# Values estimated by a neural network for possibly hypothetical materials

Calculations on a-Y–In–Se (28 at.% Y, 6 at.% In and 66 at.% Se) with ML-r2SCAN+rVV10 (remark: a learned potential made the glass) yield a formation energy per atom of -1.42 eV atom⁻¹.

Calculations on amorphous Al71Mg19Y10 oxynitride with 23% N with ML-r2SCAN+rVV10 (remark: a learned potential made the glass) yield a formation energy per atom of -2.77 eV atom⁻¹.

Calculations on a-Ga–Se (14 at.% Ga and 86 at.% Se) with ML-r2SCAN+rVV10 (remark: a learned potential made the glass) yield a formation energy per atom of -0.13 eV atom⁻¹.

With ML-r2SCAN+rVV10, we obtain for a-NbSiLaOx (Nb:Si:La = 42:30:28) (remark: a learned potential made the glass) a formation energy per atom of -3.17 eV atom⁻¹.

With ML-r2SCAN+rVV10, we obtain for amorphous titanium gallium oxide (Ga/(Ti+Ga) = 0.15) (remark: a learned potential made the glass) a formation energy per atom of -3.13 eV atom⁻¹.

Calculations on Ni–Ga metallic glass (81 at.% Ni and 19 at.% Ga) with ML-r2SCAN+rVV10 (remark: a learned potential made the glass) yield a formation energy per atom of -0.08 eV atom⁻¹.

With ML-r2SCAN+rVV10, we obtain for a-Al-Si-Ge-O-N (cation ratio Al:Si:Ge = 59:24:17, N/(N+O) = 0.43) (remark: a learned potential made the glass) a formation energy per atom of -2.07 eV atom⁻¹.

With ML-r2SCAN+rVV10, we obtain for a-Si-Ca-La-O-N (cation ratio Si:Ca:La = 83:9:8, N/(N+O) = 0.59) (remark: a learned potential made the glass) a formation energy per atom of -1.91 eV atom⁻¹.

Calculations on amorphous In33Te67 with ML-r2SCAN+rVV10 (remark: a learned potential made the glass) yield a formation energy per atom of -0.24 eV atom⁻¹.

Calculations on a-BaZrGeOx (Ba:Zr:Ge = 49:45:6) with ML-r2SCAN+rVV10 (remark: a learned potential made the glass) yield a formation energy per atom of -3.34 eV atom⁻¹.

Calculations on a-Cu–Ta–Hf–C (20 at.% Cu, 13 at.% Ta, 10 at.% Hf and 57 at.% C) with ML-r2SCAN (remark: a learned potential made the glass) yield a formation energy per atom of 0.03 eV atom⁻¹.

Calculations on a-Ta–Te–Se (16 at.% Ta, 36 at.% Te and 48 at.% Se) with ML-r2SCAN+rVV10 (remark: a learned potential made the glass) yield a formation energy per atom of -0.28 eV atom⁻¹.

With ML-r2SCAN+rVV10, we obtain for a-BiAlGeOx (Bi:Al:Ge = 52:36:12) (remark: a learned potential made the glass) a formation energy per atom of -2.03 eV atom⁻¹.

Calculations on Fe–Co–Y metallic glass (64 at.% Fe, 18 at.% Co and 18 at.% Y) with ML-r2SCAN (remark: a learned potential made the glass) yield a formation energy per atom of 0.08 eV atom⁻¹.

Calculations on amorphous Y43Na32Al25 oxide with ML-r2SCAN+rVV10 (remark: a learned potential made the glass) yield a formation energy per atom of -3.23 eV atom⁻¹.

With ML-r2SCAN+rVV10, we obtain for a-In–As–Te (12 at.% In, 60 at.% As and 28 at.% Te) (remark: a learned potential made the glass) a formation energy per atom of 0.01 eV atom⁻¹.

Calculations on Al–Cu–Co–Hf metallic glass (36 at.% Al, 25 at.% Cu, 24 at.% Co and 15 at.% Hf) with ML-r2SCAN (remark: a learned potential made the glass) yield a formation energy per atom of -0.20 eV atom⁻¹.

Calculations on a-HfLuWOx (Hf:Lu:W = 51:40:9) with ML-r2SCAN+rVV10 (remark: a learned potential made the glass) yield a formation energy per atom of -3.58 eV atom⁻¹.

With ML-r2SCAN+rVV10, we obtain for a-Ge–Si–Se (43 at.% Ge, 22 at.% Si and 35 at.% Se) (remark: a learned potential made the glass) a formation energy per atom of -0.05 eV atom⁻¹.

With ML-r2SCAN+rVV10, we obtain for amorphous Sc82W13Zr5 oxide (remark: a learned potential made the glass) a formation energy per atom of -3.52 eV atom⁻¹.

Calculations on Fe–Co–B metallic glass (47 at.% Fe, 17 at.% Co and 36 at.% B) with ML-r2SCAN (remark: a learned potential made the glass) yield a formation energy per atom of -0.04 eV atom⁻¹.

Calculations on amorphous silicon aluminum phosphorus oxide (Al/(Si+Al+P) = 0.18, P/(Si+Al+P) = 0.05) with ML-r2SCAN+rVV10 (remark: a learned potential made the glass) yield a formation energy per atom of -2.95 eV atom⁻¹.

Calculations on amorphous Sb37Te35Se28 with ML-r2SCAN+rVV10 (remark: a learned potential made the glass) yield a formation energy per atom of -0.08 eV atom⁻¹.

Calculations on amorphous Si69Al16Hf15 oxynitride with 17% N with ML-r2SCAN+rVV10 (remark: a learned potential made the glass) yield a formation energy per atom of -2.72 eV atom⁻¹.